Task: estimate the ML-DFT (r2SCAN) result for Sn2Pd3Ge in No. 62.
Answer: modulus of rigidity 39 GPa

Task: estimate the ML-DFT (r2SCAN) result for GaY3S6 in No. 36.
Answer: estimated band gap 2.5 eV

Q: What does ML-r2SCAN+rVV10 give for Ag2SO4 (011) with an Al4C3 (0001) overlayer (remark: this method failed a lab check)?
A: The work of separation W_sep is 1.1 J/m^2.

Task: estimate the ML-r2SCAN+rVV10 result for P21/m ZrSe3(001) on R-3m Sb(0001) (remark: this method failed a lab check).
Answer: work of separation W_sep 0.3 J/m^2